Approximate values: calculated results with some random noise added.

Next is Mg$_{3}$Be/amorphous HfSiO$_{4}$ (remark: a learned potential made the glass), where approximate DFT (r2SCAN) puts the work of adhesion W$_{ad}$ for rigid separation at 1.91 J/m2.
In approximate DFT (r2SCAN), the work of adhesion W$_{ad}$ for rigid separation associated with crystalline NbAlN$_{2}$/amorphous ZrO$_{2}$, interfacial oxygen 2 nm⁻² (remark: a learned potential made the glass) is 3.8 J/m2.
Modelling crystalline Re/amorphous Al$_{2}$O$_{3}$, interfacial oxygen 2 nm⁻² (remark: a learned potential made the glass) with approximate DFT (r2SCAN), one finds that the work of adhesion W$_{ad}$ for rigid separation is about 1.37 J/m2.
With approximate DFT (r2SCAN), the work of adhesion W$_{ad}$ for rigid separation for crystalline HfTiC2 on amorphous HfO2 (remark: a learned potential made the glass) is about 1.42 J/m2.
Property: work of adhesion W$_{ad}$ for rigid separation; system: largely disordered Ag$_{3}$Ru/amorphous Al$_{2}$O$_{3}$, interfacial oxygen 7 nm⁻² (remark: a learned potential made the glass); approximate DFT (r2SCAN) value: 2.16 J/m2.
For the work of adhesion W$_{adh}$ for rigid separation for monolayer InSe supported on Sn(101), the approximate r²SCAN+rVV10 value is 0.54 J/m2.
Within approximate DFT (r2SCAN), the work of adhesion W$_{ad}$ for rigid separation for crystalline ReRu/amorphous HfO$_{2}$, interfacial oxygen 4.5 nm⁻² (remark: a learned potential made the glass) comes to 2.3 J/m2.
Density functional theory with approximate r²SCAN+rVV10 puts the work of adhesion W$_{adh}$ for rigid separation for monolayer MoSe$_{2}$ supported on NbSe$_{2}$ at about 0.5 J/m2.
Modelling monolayer GaSe supported on Ta(100) (remark: the sheet didn't stay whole) with approximate r²SCAN+rVV10, one finds that the work of adhesion W$_{adh}$ for rigid separation is 4.7 J/m2.
The work of adhesion W$_{ad}$ for rigid separation that approximate DFT (r2SCAN) assigns to largely disordered La3Zr on amorphous HfSiO4 (remark: a learned potential made the glass) is 3.2 J/m2.
In this work, the work of adhesion W$_{adh}$ for rigid separation for monolayer WSi$_{2}$N$_{4}$ supported on Mo(111) at the approximate r²SCAN+rVV10 level is about 0.5 J/m2.
Within approximate DFT (r2SCAN), the work of adhesion W$_{ad}$ for rigid separation for crystalline Hf$_{3}$Tl/amorphous Al$_{2}$O$_{3}$ (remark: a learned potential made the glass) comes to 3.64 J/m2.
